Values estimated by a neural network for materials that may not exist

Calculations on the SnO2(101)/Fe(110) interface with ML-r²SCAN+rVV10 with HSE06 band edges yield an electron barrier of -0.20 eV.
With ML-r²SCAN+rVV10 with HSE06 band edges, we obtain for the BeO(11−20)/Ca(111) interface an electron barrier of 3.75 eV.